Calculated results with some random noise added

formula  space group  system  theory  remark  result
zinc-blende gallium(III) arsenide  F-43m, No. 216  migration of the Pd interstitial, neutral  approximate HSE06  -  3D migration energy barrier Em 0.08 eV
monoclinic indium gallium zinc oxide  P2/m, No. 10  N at the O position adjacent to a Zn-on-Ga antisite defect, an ordered alloy  approximate HSE06  -  pairing energy for (N(O)-Zn(Ga))^1- from N(O)^0 + Zn(Ga)^1- (positive if bound) 0.2 eV
rhombohedral lanthanum aluminum oxide  -  Hf at the Al position adjacent to a vacant O site  approximate HSE06  -  pairing energy for neutral pair from neutral constituents (positive if bound) 0 eV
β-gallia  -  Al at the Ga position adjacent to Fe at the Ga position  approximate HSE06  -  pairing energy for (Al(Ga)-Fe(Ga))^1+ from Al(Ga)^0 + Fe(Ga)^1+ (positive if bound) 0.27 eV
alpha-quartz SiO2  P3221  C on O's site next to interstitial Cu  approximate HSE06  -  pairing energy for neutral pair from neutral constituents (positive if bound) 4.18 eV
monoclinic HfO2  P21/c  La on Hf's site next to S on O's site  approximate HSE06  the host may rearrange around La_Hf–S_O(+7); La_Hf–S_O(+7) may not be converged; La_Hf–S_O(+5) may not be converged; the host may rearrange around La_Hf–S_O(+5); a level of La_Hf–S_O may be missing  (5+/7+) transition level above the valence band -0.15 eV
zinc-blende indium(III) phosphide  F-43m, No. 216  diffusion of In-site Zr via In vacancies, -2 charge state  approximate r²SCAN  -  3D migration energy barrier Em 1.52 eV
tungstenite (tungsten disulphide)  P6_3/mmc, No. 194  C at the S position adjacent to a vacant S site  approximate HSE06  -  pairing energy for neutral pair from neutral constituents (positive if bound) 1.06 eV